# Values estimated by a neural network for possibly hypothetical materials (not first-principles results)

formula; space group; method; result
As1 Ga2 Sr1; P4/mmm; ML-r2SCAN meta-GGA; plasma frequency 6.1 eV
F6 Ga1 Li1 Tl2; Fm-3m; ML-HSE06 hybrid DFT; estimated band gap 5.4 eV